According to ML-r2SCAN on a learned potential's paths, diffusion of interstitial Cu in copper(II) gallate (CuGa2O4) in Imma (ion charge: 2, path: the easiest) has a diffusion energy barrier of 0.22 eV.
At the ML-r2SCAN on a learned potential's paths level, Ge vacancy hopping in SrGe5 in P6/mmm (path: the easiest) shows a diffusion energy barrier of 0.27 eV.
At the ML-r2SCAN+rVV10 on a learned potential's paths level, Cs migration by the vacancy mechanism in RbCsCdBr4 in Imma (charge: 1, path: the easiest) shows a diffusion energy barrier of 0.38 eV.
According to ML-HSE06 on a learned potential's paths, Sn migration by the vacancy mechanism in Cs2HgSn in Cmcm (charge: 2, path: the easiest) has a diffusion energy barrier of 1.07 eV.
According to ML-HSE06 on a learned potential's paths, In vacancy hopping in RbInSb2O7 in Pnma (ion charge: 2, path: the easiest) has a diffusion energy barrier of 2.39 eV.
According to ML-HSE06 on a learned potential's paths, Li migration by the interstitial mechanism in Li2PbGeO4 in Pmn21 (charge: 1, path: the easiest) has a diffusion energy barrier of 0.38 eV.
At the ML-r2SCAN on a learned potential's paths level, Ga migration by the vacancy mechanism in CaTiIr2Ga in I-4m2 (path: the easiest) shows a diffusion energy barrier of 1.68 eV.
According to ML-r2SCAN on a learned potential's paths, N vacancy hopping in Na4Ba3Ge2N6 in C2/m (ion charge: -3, path: the easiest) has a diffusion energy barrier of 1.20 eV.
At the ML-r2SCAN on a learned potential's paths level, Sn migration by the interstitial mechanism in SmMgSn in P-62m (path: the easiest) shows a diffusion energy barrier of 0.70 eV.
According to ML-r2SCAN+rVV10 on a learned potential's paths, S migration by the interstitial mechanism in Ba2ZrS4 in I4/mmm (path: the easiest) has a diffusion energy barrier of 0.50 eV.
At the ML-r2SCAN+rVV10 on a learned potential's paths level, Bi vacancy hopping in Bi2OSe2 in P4/nmm (ion charge: 3, path: the easiest) shows a diffusion energy barrier of 0.77 eV.
At the ML-r2SCAN on a learned potential's paths level, N vacancy hopping in W4Ni2N in Fd-3m (path: the easiest) shows a diffusion energy barrier of 3.13 eV.